1. Mg₀.₆₂₅Hg₀.₃₇₅Se/Al₀.₂₅Ga₀.₇₅As₀.₉₃₇₅Sb₀.₀₆₂₅ interface grown on AlAs₀.₈₇₅Sb₀.₁₂₅(001): ML-HSE06 + spin-orbit coupling (remark: this method failed a lab check) ΔEv (Hg₀.₃₇₅Mg₀.₆₂₅Se relative to Al₀.₂₅Ga₀.₇₅As₀.₉₃₇₅Sb₀.₀₆₂₅) -0.88 eV
2. CsVO(TeO₄)₂ (P2₁): ML-r2SCAN CBM effective mass 2.12 m_0
3. TiN/AlAs(001): ML-r2SCAN interface energy 1.70 J/m²
4. Al₃Tl₃Si₂As₄Ir₆O₂₈(2 1 1) (Pmn2₁): ML-r2SCAN γ_surf 1.16 J/m²
5. a-Hf₀.₇Mg₀.₁₈Al₀.₁₂O₁.₇₆: ML-r2SCAN+rVV10 (remark: a learned potential made the glass) modulus of elasticity in tension 149 GPa
6. a-As₅Ge₄₃Se₃₇Te₁₅: ML-r2SCAN+D3 (remark: a learned potential made the glass) formation energy -0.06 eV per atom
7. Y2Pd4CuP3 (P-4m2): ML-r2SCAN modulus of rigidity (G) 38.5 GPa
8. Ti₂TlC MAX phase: ML-PBEsol + spin-orbit coupling resistivity ρ at 300 K 12.2 μΩ·cm